formula & functional & remark & work of separation [J m-2] \\
\hline
Cu(111) on Sr-ended SrHfO3(010) (orthorhombic perovskite structure) & ML-r2SCAN+rVV10 & this method failed a lab check & 0.9 \\
W(110) on Zr-ended ZrB2(0001) (aluminium diboride structure) & ML-r2SCAN+rVV10 & this method failed a lab check & 5.1 \\
chromium(110) on top of Al-terminated vanadium aluminum carbide (0001) (211 MAX structure) & ML-r2SCAN+rVV10 & this method failed a lab check & 3.8 \\
nickel(111) on top of sodium fluoride (001) (rock salt structure) & ML-r2SCAN+rVV10 & this method failed a lab check & 0.4 \\
ruthenium(0001) on top of barium fluoride (110) (fluorite structure) & ML-r2SCAN+rVV10 & this method failed a lab check & 0.5 \\
Sn(100) on B-ended MgB2(0001) (aluminium diboride structure) & ML-r2SCAN+rVV10 & this method failed a lab check & 2.2 \\
ruthenium aluminide (110) on top of hafnium carbide (110) (rock salt structure) & ML-r2SCAN+rVV10 & this method failed a lab check & 4.4 \\
rhodium(111) on top of lanthanum aluminate (11−20) (rhombohedral perovskite structure) & ML-r2SCAN+rVV10 & this method failed a lab check & 1.5 \\
gold(111) on top of palladium silicide (11−21) (Fe2P structure) & ML-r2SCAN+rVV10 & this method failed a lab check & 2.5 \\
K(110) on TaSi2(11−21) (C40 structure) & ML-r2SCAN+rVV10 & this method failed a lab check & 1.0 \\
cobalt(0001) on top of nickel disilicide (111) (fluorite structure) & ML-r2SCAN+rVV10 & this method failed a lab check & 3.5 \\
lithium(110) on top of niobium pentoxide (110) (B-type pentoxide structure) & ML-r2SCAN+rVV10 & this method failed a lab check & 2.2 \\
Sn(100) on Ca-ended CaZrO3(010) (orthorhombic perovskite structure) & ML-r2SCAN+rVV10 & this method failed a lab check & 0.7 \\
scandium(0001) on top of copper aluminum oxide (01−12) (delafossite structure) & ML-r2SCAN+rVV10 & this method failed a lab check & 2.8 \\
Ta(110) on Mo2C(110) (ζ-Fe2N structure) & ML-r2SCAN+rVV10 & this method failed a lab check & 4.9 \\
titanium nitride (001) on top of tellurium dioxide (100) (paratellurite structure) & ML-r2SCAN+rVV10 & this method failed a lab check & 1.4 \\